Output of a DFT surrogate for possibly hypothetical materials (not first-principles results)

## Ti2O3 (0001) (R-3c) covered by Gd3BiO3 (001) (C2/m)
ML-r2SCAN+rVV10 results
minimum atom–atom distance between film and substrate: 2.02 Å

## SrHfO3 (001) (Pnma) covered by Cu (100) (Fm-3m)
ML-r2SCAN+rVV10 results
minimum atom–atom distance between film and substrate: 1.99 Å